formula  space group  case  functional  ionization energy [eV]
KP3O8  P-3  (0001) surface, from the bulk band edges  ML-DFT (r2SCAN)  5.92
CeCd₃P₃(112̄3) slab  P6₃/mmc  from the bulk band edges  ML-r2SCAN+rVV10  4.08
Sr₄Ca₃MgF₁₆(110) slab  Cmc2₁  from the bulk band edges  ML-hybrid DFT (HSE06)  8.83
CsLu₂CuSe₄(101) slab  Cmcm  from the bulk band edges  ML-DFT (r2SCAN)  4.20
MnWO₄(100) slab  I4₁md  from the bulk band edges  ML-hybrid DFT (HSE06)  6.61
MgB₂C₂(110) slab  Pnnm  from the bulk band edges  ML-DFT (r2SCAN)  3.65
RbY(TeO₃)Cl₂(010) slab  P1̄  from the bulk band edges  ML-DFT (r2SCAN)  6.83
BeMgF₆(101̄0) slab  R3̄m  from the bulk band edges  ML-r2SCAN+U  10.45